Calculated results with some random noise added

The C monovacancy paired with an empty C lattice site at nearest-neighbour distance in 4H-SiC was studied in approximate HSE06, where its pair binding energy (v_C(0) + v_C(+1) → v_C–v_C(+1)) equals 1.48 eV.
The N_O-Sr_Hf pair in HfZrO4 (Pc) (an ordered alloy) was studied in approximate HSE06, where its stabilization energy of the pair in N_O(+4) + Sr_Hf(-2) → N_O–Sr_Hf(+2) equals 1.78 eV.
Within approximate HSE06, the nearest-neighbour pair of one C atom in place of a host O atom and Cl occupying one O site in baddeleyite (ZrO2) (remark: the host may rearrange around C_O–Cl_O(+7); C_O–Cl_O(+7) may not be converged; C_O(+6) may not be converged; a level of C_O–Cl_O may be missing) is found to have an energy gain upon C_O(+6) + Cl_O(+1) → C_O–Cl_O(+7) of 0.04 eV.
Within approximate HSE06, Zn on Al's site next to Zr on Al's site in sapphire (Al2O3) is found to have a defect-pair binding energy for Zn_Al(+1) + Zr_Al(+1) → Zn_Al–Zr_Al(+2) of -0.19 eV.
A nearest-neighbor pair of interstitial oxygen and magnesium substituting for silicon in β-Si3N4 (P63/m) was studied in approximate HSE06 (remark: Mg_Si–O_i(+1) can rearrange into a lower defect; Mg_Si–O_i can rearrange into a lower defect), where its complex binding energy with E_F at the valence band's top equals 1.54 eV.
The F_O-N_O pair in Si2N2O (Cmc21) was studied in approximate HSE06 (remark: F_O–N_O(-2) has rearranged away from the named sites), where its binding energy for F_O(-1) + N_O(-1) → F_O–N_O(-2) equals -0.85 eV.
Within approximate HSE06, C substituting for O as a nearest neighbour of In substituting for Ga in beta-Ga2O3 (C2/m) is found to have a pair binding energy (C_O(-2) + In_Ga(0) → C_O–In_Ga(-2)) of 0.17 eV.
The nearest-neighbour configuration of a single Si atom replacing Hf and the O interstitial in monoclinic HfO2 was studied in approximate HSE06, where its binding energy for Si_Hf(0) + O_i(+1) → Si_Hf–O_i(+1) equals 1.31 eV.
One H atom in an interstitial position and Ti substituting for Al on neighbouring sites in wurtzite AlN (P63mc) was studied in approximate HSE06, where its binding energy when E_F lies at mid-gap equals 0.55 eV.
Within approximate HSE06, a nearest-neighbor pair of selenium on the arsenic site and substitutional copper on the gallium sublattice in zinc-blende GaAs (F-43m) is found to have a complex binding energy with E_F at the valence band's top of 0.46 eV.
Within approximate HSE06, the Y_Ca substitutional defect adjacent to one H atom in an interstitial position in CaF2 (Fm-3m) (remark: Y_Ca–H_i(+2) is lower with its parts further apart) is found to have a binding energy for Y_Ca(+1) + H_i(+1) → Y_Ca–H_i(+2) of -0.26 eV.
A nearest-neighbor pair of interstitial O and an extra, interstitial N atom in c-Si was studied in approximate HSE06, where its stabilization energy of the pair in N_i(-1) + O_i(0) → N_i–O_i(-1) equals 1.11 eV.